Surrogate-model predictions

β-Si3N4, (Mn_i–O_N) defect complex by estimated HSE06 (remark: shallow levels aren't counted) → transition level ε(-/2-) measured from the VBM 4.71 eV
rutile TiO2 (P42/mnm), F on O's site next to W on Ti's site by estimated HSE06 (remark: shallow levels aren't counted) → transition level ε(2+/+) measured from the VBM 2.97 eV
bixbyite In2O3 (Ia-3, cubic), (O_i–C_O) defect complex by ML-predicted HSE06 (remark: shallow levels aren't counted) → transition level ε(5+/4+) measured from the VBM 0.57 eV
α-Al2O3 (R-3c, rhombohedral), (Li_i–Si_Al) defect complex by ML-predicted HSE06 (remark: shallow levels aren't counted) → transition level ε(0/2-) measured from the VBM 7.3 eV
4H-SiC, (V_C–P_Si) defect complex by ML-predicted HSE06 (remark: shallow levels aren't counted) → transition level ε(3+/2+) measured from the VBM 0.67 eV
monoclinic Ga2O3, (Cl_i–C_O) defect complex by surrogate HSE06 (remark: shallow levels aren't counted) → transition level ε(5+/3+) measured from the VBM 1.4 eV
alpha-quartz GeO2 (P3121, trigonal), (Si_Ge–Mo_Ge) defect complex by ML-estimated HSE06 (remark: shallow levels aren't counted) → transition level ε(+/0) measured from the VBM 3.15 eV
ZnGaInO4 (P2/m, monoclinic), (Si_Ga–P_Zn) defect complex, modeled as an ordered alloy by ML-predicted HSE06 (remark: shallow levels aren't counted) → transition level ε(4+/2+) measured from the VBM 2.02 eV